Predictions of a model fitted to DFT for materials that may not exist (not simulated directly).

Calculations on amorphous Ga–Sb–S (9 at.% Ga, 28 at.% Sb and 63 at.% S) with an ML model of a learned potential yield a density ρ of 3.84 g cm⁻³.